ML-r²SCAN predicts that BaAl4RuO8 in P-3 (T/K = 300) has a κ_lat without phonon-isotope scattering of 5.0 W m-1 K-1.